Machine-learning estimates, not calculations

With ML-predicted r2SCAN+rVV10, we obtain for a film of MnPt(110) (P4/mmm) on ZnSiAs2(110) (I-42d) (remark: this method failed a lab check: work of separation) a work of separation of 2 J m⁻². Calculations on a film of K(100) (Im-3m) on Nb3Si(100) (P42/n) with ML-predicted r2SCAN+rVV10 yield a work of separation of 0.9 J m⁻². With ML-predicted r2SCAN+rVV10, we obtain for P4/mmm TiAlN2(001) [rock salt (100)] on Fm-3m ZrN(100) a work of separation of 1.6 J m⁻². Calculations on P2/c LuTaO4(010) on C2/c ZrMo2O8(11-1) with ML-predicted r2SCAN+rVV10 yield a work of separation of 1.6 J m⁻². With ML-predicted r2SCAN+rVV10, we obtain for a film of Pt(111) (Fm-3m) on HgF2(111) (Fm-3m) (remark: this method failed a lab check: work of separation) a work of separation of 1.4 J m⁻². Calculations on Pm-3m LaMg(100) on Pnnm CrB4(100) with ML-predicted r2SCAN+rVV10 yield a work of separation of 4 J m⁻². Calculations on a film of Pb(111) (Fm-3m) on Ni3N(11-21) (P6322) with ML-predicted r2SCAN+rVV10 yield a work of separation of 2.3 J m⁻². With ML-predicted r2SCAN+rVV10, we obtain for a film of FePd(001) (P4/mmm) on Mo2GaC(10-10) (P63/mmc) a work of separation of 3.9 J m⁻². Calculations on a film of Ta2Se3(10-1) (P21/m) on Cu3NbS4(110) (P-43m) with ML-predicted r2SCAN+rVV10 (remark: this method failed a lab check: work of separation) yield a work of separation of 0.5 J m⁻². With ML-predicted r2SCAN+rVV10, we obtain for a film of TaSi2(0001) (P6422) on Sr(0001) (P63/mmc) a work of separation of 2 J m⁻². With ML-predicted r2SCAN+rVV10, we obtain for a film of CsAgO(100) (I4/m) on Rb2PtCl6(111) (Fm-3m) a work of separation of 0.2 J m⁻². With ML-predicted r2SCAN+rVV10, we obtain for a film of Ge4As2Te7(0001) (R-3m) on Ca3V2O8(100) (C2/m) a work of separation of 0.4 J m⁻².